Estimates for ideal, clean interfaces

{"formula": "NbRu (101) (P4/mmm) covered by lutetium (0001) (P63/mmc)", "xc": "estimated r2SCAN+rVV10", "work of separation per unit area [J m-2]": 3.84}